Estimates, from a fitted model

ML-estimated thermal conductivity [W/(m K)]
KCl$_{0.02}$Br$_{0.98}$ = 3.11
Sc$_2$Ge$_2$O$_7$ (scandium digermanate) = 7.2
Sn$_3$Rh = 11.0
LiClO = 2.06
Ba$_{0.51}$Sr$_{0.49}$SnO$_3$ = 3.78
Ba$_2$LuTaO$_6$ (barium lutetium tantalate) = 3.80
CrZrTe$_3$ = 1.17
Cd$_2$Ru$_7$O$_{16}$ = 5.8
Y$_9$Ru$_4$Rh = 1.35
YbSr$_2$Sb$_2$ = 1.37
ZnSnP1.2As0.8 = 3.29
HgBiSCl$_2$ = 0.487
SbO = 3.54
Cs$_2$Cd$_3$S$_4$ = 0.89
LaInSe$_2$ = 0.80
Ho0.7Ba2.3Zn3O7.1 = 1.77